β-Al1.25In0.25Ga0.5O3/β-AlIn0.5Ga0.5O3 heterostructure grown on β-Al0.25In0.25Ga1.5O3(−201) / an ML model of a dielectric-dependent hybrid+SOC (remark: this method failed a lab check) / barrier height for electrons going from β-Al1.25In0.25Ga0.5O3 to β-AlIn0.5Ga0.5O3 -0.39 eV
K3AsS3 in P-1, No. 2 / ML-r²SCAN+rVV10 / effective mass (holes) 7.9 m₀
Si3Ti on amorphous Al2O3 / ML-r2SCAN meta-GGA (remark: a learned potential made the glass; this method failed a lab check) / effective work function (EWF) 4.09 eV
melt-quenched amorphous Ta27.1Zn1.47Ga0.88O70.54 / ML-r2SCAN meta-GGA (remark: a learned potential made the glass) / static relative permittivity 18.7
monolayer SnS on Y(0001) / ML-r²SCAN+rVV10 / unrelaxed W_sep 4.32 J/m^2
LuScAlInP4O16 in R3, No. 146 / ML-r2SCAN meta-GGA / effective mass (holes) 7.8 m₀
lutetium diboride on a gallium nitride (000-1) substrate / ML-r²SCAN with HSE06 band edges (remark: this method failed a lab check) / n-type barrier height -0.40 eV
Ti2TaAl5 in I4/mmm / ML-r2SCAN meta-GGA / bulk resistivity at room temperature 20.1 micro-ohm cm
Li9Y3Sc3NbAt24 in P1, No. 1, at 300 K / ML-r²SCAN+rVV10 / lattice thermal conductivity κ_l in the absence of isotopic disorder 0.47 W/m·K
melt-quenched amorphous Al14.1W11.7Mg7.6Y1O65.5 / ML-r²SCAN+rVV10 (remark: a learned potential made the glass) / tensile modulus 79 GPa
Pb2Sb2O7 in Ima2, (001) surface, from the bulk band edges / ML-HSE06 hybrid DFT / ionisation energy 6.25 eV
BaSc2SiS2 in Cmcm, No. 63 / ML-r2SCAN meta-GGA / incompressibility 68 GPa
bilayer BiPSe3 / ML-r²SCAN+rVV10 (remark: this method failed a lab check) / energy per unit area required to separate the layers 0.273 J/m^2
In0.3125Ga0.6875As0.4375P0.5625/In0.625Ga0.375P heterostructure grown on Si0.03Ge0.97(001) / ML-HSE06+SOC (remark: this method failed a lab check) / barrier height for electrons going from In0.3125Ga0.6875As0.4375P0.5625 to In0.625Ga0.375P 0.01 eV
amorphous Ga2Hf2O7 on Si / ML-r²SCAN with hybrid band edges (remark: a learned potential made the glass; this method failed a lab check) / electron tunneling barrier 0.71 eV
1L-α-In2Se3 (tetrahedral indium down)/ruthenium dioxide (110) / ML-r²SCAN+rVV10 / unrelaxed W_sep 0.40 J/m^2
Ac3Pt8Ca in R3m, No. 160 / ML-r2SCAN meta-GGA / shear modulus μ 52 GPa
cubic carbon(111) covered by orthorhombic calcium sulfate (100) / ML-r²SCAN+rVV10 with HSE06 band edges / barrier height for holes going from CaSO4 to C -1.88 eV
CaCu4Ga2 in I4/mcm, (310) surface / ML-RPBE / energy of adsorption of CO (GGA-RPBE) -0.79 eV
Bi2MnScO6 in P63/mmc, No. 194 / ML-r²SCAN+U / effective mass of electrons 2.03 m₀
TaAl3 on AlGaSb2(110) / ML-r2SCAN meta-GGA / interface energy 1.33 J/m^2
Li4CuAgSb2(211) surface in I-42d, No. 122 / ML-r²SCAN+rVV10 / ionisation energy 3.60 eV
Nb6H11Cd2Cl5Al2O3 in P-1 / ML-r²SCAN+rVV10 / effective mass (holes) 3.6 m₀
tetragonal hafnium oxide (100) covered by fergusonite gadolinium niobate (010) / ML-r²SCAN+rVV10 with HSE06 band edges (remark: 4f levels left out) / barrier height for holes going from GdNbO4 to HfO2 -0.85 eV
β-W(111) on top of cubic germanium telluride (100) / ML-r²SCAN+rVV10 with HSE06 band edges (remark: this method failed a lab check) / n-type barrier height 0.39 eV
Ga2SeS2 in Cc / ML-r2SCAN meta-GGA / effective mass (holes) 1.26 m₀
CsSi6AgTe8 in P1 / ML-r2SCAN meta-GGA / incompressibility 10.8 GPa
WPd8(110) surface in I4/mmm, No. 139 / ML-r2SCAN meta-GGA / electron work function 4.85 eV
CrGeF6 in R-3, No. 148 / ML-r2SCAN meta-GGA / incompressibility 31.4 GPa
MgAlIn3O7 in P-1, (001) surface, from the bulk band edges / ML-r2SCAN meta-GGA / ionisation energy 6.73 eV
P-3m1 Sb2Te(0001) on Pmc21 ScAlN2(100) [wurtzite (11-20)] / ML-r²SCAN+rVV10 (remark: this method failed a lab check) / work per unit area to separate the interface into two free surfaces 0.70 J/m^2
La4Pd12P in I4mm, No. 107 / ML-r2SCAN meta-GGA / shear modulus μ 30.6 GPa